Take the ML-estimated Knoop hardness of Ni3Se [P63/mmc] to be 2.47 GPa.
Take the ML-estimated Knoop hardness of ZnYCuS$_{3}$ to be 3.22 GPa.
Take the ML-estimated Knoop hardness of Fe$_{0.9}$Ni$_{0.1}$As to be 8.9 GPa.